# Learned estimates of DFT results for materials that may not exist

Y<sub>2</sub>Cr<sub>3</sub>Mg<sub>4</sub> intermetallic in No. 14 by ML-r2SCAN => DOS at the Fermi level 0.513 per eV per atom
strontium aluminum zirconium oxide SrAl<sub>2</sub>ZrO<sub>6</sub> in No. 8 by ML-r2SCAN => cohesive energy with SOC 6.61 eV atom⁻¹